Estimates, from a fitted model

For each compound: ML-estimated thermal conductivity λ [W/(m K)]; ML-estimated mean atomic volume [Å³ per atom]; ML-estimated enthalpy of formation ΔH_f [eV/atom]
Sr6Ru2SeN6: 2.06, 19.38, -0.90
Cu8GeMo2O12: 1.49, 12.58, -1.19
BaIn0.25B1.75Se4: 1.10, 25.0, -0.91
CuSn4P12 (Im-3): 3.28, 20.7, -0.11
Au3SiP7: 3.88, 18.70, -0.17
CuCr1.3Hf0.7S4: 1.27, 17.98, -1.06
PrCuBiO: 7.5, 20.0, -1.62
In3Fe5O12 (Ia-3d): 7.8, 11.48, -1.76